Machine-learning estimates, not calculations

VTc(100)/Ga(111) interface; ML-estimated r²SCAN+rVV10; interfacial work of separation 4.24 J m-2
Pmmn Cu3Ge(001) on P63/mmc Ti2GaC(0001); ML-estimated r²SCAN+rVV10; interfacial work of separation 4.09 J m-2
CoAl(100)/BaCu2Se2(100) interface; ML-estimated r²SCAN+rVV10 (remark: this method failed a lab check: work of separation); interfacial work of separation 3.37 J m-2
YOF(0001)/SrGa2Te4(010) interface; ML-estimated r²SCAN+rVV10; interfacial work of separation 0.32 J m-2